In place of calculations or measurements, all entries below give a machine-learned model's estimate of what the named method would yield. Some random noise has been added.

With exchange and correlation described by estimated HSE06, the pair binding energy (energy of the isolated neutral defects minus that of the neutral pair) for a defect pair in ZrO2 with a single Si atom replacing O next to Al occupying one Zr site is 2.04 eV.
Q: What is the estimated HSE06 pair stabilization energy (energy saved by combining two neutral defects into a neutral complex) for Fe at a site normally held by Hf and an extra W atom between lattice sites in adjacent positions in the hafnon, HfSiO4 lattice? A: 10.0 eV.
Estimated defect binding energy (pair and separate parts all uncharged, positive means bound) for a single As atom replacing O with a vacancy on the N sublattice as its nearest neighbour in Si2N2O (estimated HSE06): about 2.6 eV.
Note that the estimated HSE06 binding energy (cost of moving the two defects far apart, all species neutral) for an added B atom on top of the layer and substitutional F on the S site side by side in monolayer MoS2 is 3.4 eV.
The estimated HSE06 functional places the defect-pair binding energy (all species neutral, positive for attraction) for the nearest-neighbour pair of Ti at an interstitial site and Si on the O sublattice in SnO2 (P42/mnm) at -0.6 eV.
The estimated HSE06 number for the pairing energy (isolated neutral defects minus neutral pair, positive if bound) of the 1NN complex of a vacancy on the Se sublattice with an interstitial Ta atom in zinc-blende ZnSe is 2.7 eV.
In this work, the binding energy (cost of moving the two defects far apart, all species neutral) for the first-neighbour pair formed by Ag at a site normally held by Ga and the C-on-N substitution in GaN at the estimated HSE06 level is 1.0 eV.
With exchange and correlation described by estimated HSE06, the pair binding energy (energy of the isolated neutral defects minus that of the neutral pair) for a single vanadium atom replacing Mo and the Zn adatom side by side in monolayer MoS2 is 2.0 eV.
At the estimated HSE06 level, the defect-pair binding energy (all species neutral, positive for attraction) for an extra vanadium atom on the monolayer as a nearest neighbour of an extra Au atom on the monolayer in monolayer MoSe2 is about 1.7 eV.
Within the estimated HSE06 approximation, the pair stabilization energy (energy saved by combining two neutral defects into a neutral complex) for a defect pair in ZrSiO4 (I41/amd) with a single P atom replacing O next to a single vanadium atom replacing Zr takes the value 4.8 eV.
The estimated HSE06 data give the binding energy (separated minus paired, all defects neutral) for SiC (F-43m) with Zn substituting for Si sitting right next to the Cl-on-C substitution as 4.7 eV.
The estimated HSE06 result for the neutral-pair binding energy (positive when the pair is more stable than its separate neutral parts) of Sn occupying one Si site adjacent to S on the C sublattice in SiC (F-43m) is 1.1 eV.
For an extra F atom between lattice sites directly beside substitutional C on the In site in bixbyite In2O3, we find the estimated HSE06 pairing energy (isolated neutral defects minus neutral pair, positive if bound) to be 2.2 eV.
For reference, the estimated HSE06 binding energy for a defect pair in monolayer MoSe2 with one Ni atom adsorbed on the sheet next to the Si_Mo substitutional defect (remark: all defects neutral) is about 2.9 eV.
If you need the defect-defect binding energy for H at an interstitial site adjacent to the Mo-on-Sn substitution in SnO (remark: all defects neutral), estimated HSE06 gives 1.8 eV.
Entry for a single Si atom replacing O directly beside an interstitial Cu atom in La2O3 (P-3m1): estimated HSE06 binding energy (cost of moving the two defects far apart, all species neutral) = about 3.2 eV.
